Estimated by a model fitted to DFT

holmium (0001) on top of beryllium diphosphide (11-1) | ML-predicted r²SCAN+rVV10 (remark: this method failed a lab check: work of separation) | work of separation: 2.5 J/m²
HoHg (100) on top of ditantalum nitride (10-10) | ML-predicted r²SCAN+rVV10 | work of separation: 3.9 J/m²
potassium tetrafluoroaluminate (001) on top of osmium monosilicide (100) | ML-predicted r²SCAN+rVV10 | work of separation: 0.4 J/m²
argon (100) on top of ferroelectric orthorhombic zirconia (100) | ML-predicted r²SCAN+rVV10 | work of separation: 0.2 J/m²
Pm-3m HfRu(110) on Pm-3m ScPd3(110) | ML-predicted r²SCAN+rVV10 | work of separation: 4.1 J/m²
Pm-3m Ti3AlC(100) on Pm-3n Mo3Si(100) | ML-predicted r²SCAN+rVV10 | work of separation: 3.9 J/m²
strontium nitride iodide (10-11) on top of zinc silicon nitride (100) | ML-predicted r²SCAN+rVV10 | work of separation: 0.9 J/m²
Pm-3m NbRh3(100) on P63/mmc Be(10-10) | ML-predicted r²SCAN+rVV10 | work of separation: 4.8 J/m²
lithium orthotantalate (001) on top of Pb2OClF (010) | ML-predicted r²SCAN+rVV10 | work of separation: 0.4 J/m²
tantalum diboride (10-11) on top of Ti5Se4 (100) | ML-predicted r²SCAN+rVV10 | work of separation: 0.8 J/m²
cobalt digermanide (110) on top of Mo3B2 (100) | ML-predicted r²SCAN+rVV10 | work of separation: 4.9 J/m²
rubidium fluoride (100) on top of platinum diphosphide (100) | ML-predicted r²SCAN+rVV10 | work of separation: 0.3 J/m²
Ru5Si3 (110) on top of Co2AlSi2 (01-11) | ML-predicted r²SCAN+rVV10 | work of separation: 4.5 J/m²
nickel ditelluride (0001) on top of LaCu2 (10-10) | ML-predicted r²SCAN+rVV10 | work of separation: 1.9 J/m²
Fm-3m Na2Se(110) on P212121 Ag2SiO3(001) | ML-predicted r²SCAN+rVV10 | work of separation: 1.3 J/m²
SrPd2 (110) on top of strontium fluoride (110) | ML-predicted r²SCAN+rVV10 (remark: this method failed a lab check: work of separation) | work of separation: 0.8 J/m²
Cu3Au (111) deposited on V-ended SrVO3 (001) (cubic perovskite type) | ML-predicted r²SCAN+rVV10 (remark: this method has passed no lab check, and failed one on pairs that react) | work of separation: 1.2 J/m²
PtCoO2 (0001) on top of copper germanium telluride (101) | ML-predicted r²SCAN+rVV10 | work of separation: 3.2 J/m²
Zr2Ni (211) on top of RbNdSe2 (10-14) | ML-predicted r²SCAN+rVV10 (remark: this method failed a lab check: work of separation) | work of separation: 1.5 J/m²
I41/amd CaCrO4(101) on I-42d CdSnAs2(110) | ML-predicted r²SCAN+rVV10 | work of separation: 0.5 J/m²
vanadium (110) deposited on carbon (110) (diamond structure) | ML-predicted r²SCAN+rVV10 (remark: this method failed its lab check) | work of separation: 7.2 J/m²
Ti5Si4 (001) on top of FeCo (110) | ML-predicted r²SCAN+rVV10 | work of separation: 3.8 J/m²
potassium (110) deposited on scandium diboride (10−11) (aluminium diboride type) | ML-predicted r²SCAN+rVV10 (remark: this method has passed no lab check, and failed one on pairs that react) | work of separation: 0.9 J/m²
ditungsten carbide (010) on top of Gd3GaO6 (110) | ML-predicted r²SCAN+rVV10 (remark: this method failed a lab check: work of separation) | work of separation: 2 J/m²
Cu3Sn (100) on top of platinum silicide (100) | ML-predicted r²SCAN+rVV10 | work of separation: 2.5 J/m²
I4/mmm NbGa3(101) on P-6m2 ZrTe(11-20) | ML-predicted r²SCAN+rVV10 | work of separation: 2.1 J/m²
hafnium nitride (100) on top of scandium antimonide (100) | ML-predicted r²SCAN+rVV10 | work of separation: 1.3 J/m²
trimolybdenum silicide (100) on top of Pt2Si3 (0001) | ML-predicted r²SCAN+rVV10 | work of separation: 3.9 J/m²
pentaniobium trisilicide (110) on top of lithium triborate (100) | ML-predicted r²SCAN+rVV10 (remark: this method failed a lab check: work of separation) | work of separation: 1.2 J/m²
Tl(0001) on GeO2(110) (rutile structure) | ML-predicted r²SCAN+rVV10 (remark: this method failed a lab check: a work of adhesion's change between two substrates) | work of separation: 0.7 J/m²
Pm-3m TbHg(110) on F-43m GaP(110) | ML-predicted r²SCAN+rVV10 (remark: this method failed a lab check: work of separation) | work of separation: 2 J/m²
tetragonal molybdenum dioxide (001) on top of boron arsenide (100) | ML-predicted r²SCAN+rVV10 (remark: this method failed a lab check: work of separation) | work of separation: 2.9 J/m²